Neural-network predictions for materials that may not exist.

Q: What does ML-r2SCAN with HSE06 band edges give for a W2B/InP(110) Schottky junction (remark: this method failed a lab check)?
A: The φ_Bn is 0.2 eV.

Q: What does ML-HSE06 + SOC give for the interface of AlxGa1−xAs (x = 0.25) with AlxGa1−xAs (x = 0.875) (substrate: InP(001)) (remark: this method failed a lab check)?
A: The ΔE_v (Al0.25Ga0.75As relative to Al0.875Ga0.125As) is 0.4 eV.